# Output of a DFT surrogate (not simulated directly)

| Crystal | Symmetry | Functional | Result |
|---|---|---|---|
| cubic CsMgPO4·6H2O | - | ML-r2SCAN meta-GGA | electronic dielectric constant 2.2 |
| Na2Ru2O5 (sodium ruthenium oxide) | Ccc2 | ML-r2SCAN meta-GGA | electronic dielectric constant 9 |
| Cs2Rb4SrTa2O11 | I4/mmm | ML-HSE06 hybrid DFT | electronic dielectric constant 2.7 |
| Rb3V(O2)4 | I-42m | ML-HSE06 hybrid DFT | electronic dielectric constant 2.6 |
| RbNdS2 (rubidium neodymium sulfide) | R-3m | ML-HSE06 hybrid DFT | electronic dielectric constant 4.4 |
| Zr12O23 (zirconium oxide) | P1 | ML-r2SCAN meta-GGA | r2SCAN-calculated ε_inf 5.7 |
| InAs3O6 | P21 | ML-HSE06 hybrid DFT | electronic dielectric constant 3.5 |
| Ba2UO5 (barium uranium oxide) | P4mm | ML-r2SCAN meta-GGA | r2SCAN-calculated ε_inf 3.9 |
| Ag2HgSnSe3O | P1 | ML-r2SCAN meta-GGA | r2SCAN-calculated ε_inf 9 |
| LiZrIrGe | F-43m | ML-HSE06 hybrid DFT | electronic dielectric constant 15 |
| ThOPo | P4/nmm | ML-r2SCAN meta-GGA | electronic dielectric constant 9 |
| Ca8Ti8Te7SeO48 | P312 | ML-HSE06 hybrid DFT | electronic dielectric constant 3.7 |